Rough figures, taken from calculations and perturbed at random

With approximate HSE, we obtain for Sb on Sn's site next to a vacancy of O in rutile SnO2 in P42/mnm an E_b (positive if bound) for Sb_{Sn}^{+1} + Vac_{O}^{0} -> (Sb_{Sn}-Vac_{O})^{+1} of 0.75 eV.
Calculations on Si migration by the interstitial mechanism in ZnS in F-43m (zinc-blende, charge 0) with approximate r²SCAN (remark: At the highest saddle the closed shell isn't the lowest electronic state) yield a migration energy (E_m) for three-dimensional transport of 0.46 eV.
With approximate HSE, we obtain for a zinc divacancy (Vac_{Zn}–Vac_{Zn}) in zinc-blende ZnSe in F-43m (remark: v_Zn–v_Zn(0) can rearrange into a lower defect; the host may rearrange around v_Zn–v_Zn(0); v_Zn–v_Zn can rearrange into a lower defect) an ε(0/-2) − E_v of 1.19 eV.
With approximate HSE, we obtain for a Sn substitutional on Ga next to a Ga vacancy defect (Sn_{Ga}–Vac_{Ga}) in cubic GaAs (remark: Sn_Ga–v_Ga can rearrange into a lower defect; v_Ga can rearrange into a lower defect) an E_b (positive if bound) for Fermi level at the valence band maximum of 0.2 eV.
Calculations on C on Si's site next to interstitial F in diamond cubic Si in Fd-3m with approximate HSE yield an E_b (positive if bound) for Fermi level in the middle of the gap of 0.3 eV.
Calculations on Ta migration by the interstitial mechanism in SnO in P4/nmm (tetragonal, charge +2, unpaired electrons: 1) with approximate r²SCAN (remark: r2SCAN's barrier changed by +0.33 eV from the smaller supercell to the larger, so it may not be converged in the cell's size; In r2SCAN a form with the displaced host atom further from the guest, or the host further rearranged, lies up to 0.5 eV below the lowest compact form) yield a migration energy for two-dimensional diffusion in the (0 0 1) plane of 2.03 eV.
With approximate HSE, we obtain for a Sr substitutional on Hf next to an interstitial Cu atom (Sr_{Hf}–Cu_{i}) in m-HfO2 an E_b (positive if bound) for Sr_{Hf}^{-1} + Cu_{i}^{+2} -> (Sr_{Hf}-Cu_{i})^{+1} of 1.33 eV.
With approximate HSE, we obtain for an O substitutional on N next to a N vacancy defect (O_{N}–Vac_{N}) in β-Si3N4 (remark: the host may rearrange around O_N–v_N(-3); the host may rearrange around O_N–v_N(-4); O_N–v_N(-4) may not be converged) an ε(-3/-4) − E_v of 5.67 eV.
Calculations on S on P's site next to Si on In's site in zinc-blende InP in F-43m with approximate HSE yield an E_b (positive if bound) for neutral defects of -0.67 eV.
Calculations on Li diffusing interstitially in SiC in F-43m (3C, q=+1) with approximate HSE yield a migration energy (E_m) for three-dimensional transport of 2.07 eV.
Calculations on Cu migration by the vacancy mechanism in Rh in Fm-3m (fcc, on Rh's site, paired with a vacancy of Rh) with approximate r²SCAN yield a migration energy (E_m) for three-dimensional transport of 1.38 eV.
With approximate r²SCAN, we obtain for Cu diffusing interstitially in C in Fd-3m (diamond-cubic, q=0, unpaired electrons: 1) a migration energy (E_m) for three-dimensional transport of 0.03 eV.